AlBa/a-Al2O3 stack, with 4.5 interfacial O atoms per nm²
functional: ML-r²SCAN
remark: a learned potential made the glass; this method failed a lab check
effective work function of the metal on the dielectric: 3.14 eV

YV/a-Al2O3 stack
functional: ML-r²SCAN
remark: a learned potential made the glass; this method failed a lab check
effective work function of the metal on the dielectric: 3.34 eV